Formula	Space group	Method	Remark	Predicted band gap [eV]
Pb10H22Cl4Cu2As2	P2_1/c, monoclinic	ML-HSE06	-	2.18
BaMnCoAs2	I-4m2, tetragonal	ML-HSE06	-	0.09
CeAsIrO6	P4_332, cubic	ML-HSE06	-	1.20
Na3NbF8	C2/c, monoclinic	ML-HSE06	-	6.37
MgFeTcBi6O15	P-3c1	ML-HSE06	-	1.78
LiSi3GaO8	P2_1, monoclinic	ML-HSE06	-	6.66
CuSrBr2	I-42d, tetragonal	ML-HSE06+D3	-	1.53
Cu4MnSe4	I-42m, tetragonal	ML-HSEsol	-	0.00
Li6MoO6	R-3, rhombohedral	ML-HSE06	-	4.06
Rb12SiNi2Ge3O16	P-1, triclinic	ML-HSE06	-	3.89
SrCuScS3	C2/m, monoclinic	ML-DD-r2SCANH with spin-orbit coupling	-	1.56
Sr3Cu2Zn2Sb4	P1, triclinic	ML-HSE06	-	0.27
PrMg3Si3N7	Imm2, orthorhombic	ML-evGW0	4f levels left out	4.55
CaTi4N6	Cmcm	ML-HSE06	-	0.95
PaTa2B3O12	C2/c, monoclinic	ML-HSE06	-	4.53
Mn2O(PO4)	Pnnm, orthorhombic	ML-HSE06	-	1.76
BeGaSbSe	C2/m, monoclinic	ML-DD-RSH-CAM with spin-orbit coupling	-	1.19
Rb4Sr2HfNbO7N	Pc, monoclinic	ML-DD-RSH-CAM with spin-orbit coupling	-	5.62
Sr2La10InAgSe23	I-42m	ML-GW (G₀W₀@r2SCAN)	-	1.43
CsZr3Te2	P4/mmm, tetragonal	ML-HSE06	-	0.00
Mg2In2Te5	P-3m1, trigonal	ML-G0W0 with spin-orbit coupling	-	1.21
Mg2PbAs2	Pnma	ML-HSE06	-	0.91
Rb4GaGeP2	I-4	ML-HSE06	-	1.04
C16H12	P2_1/c, monoclinic	ML-HSE06	-	3.71